crystal & symmetry & functional & electronic permittivity \\
\hline
NaKO & #139 & ML-HSE & 2.69 \\
Sn₇SiO₁₆ & #194 & ML-r²SCAN & 4.02 \\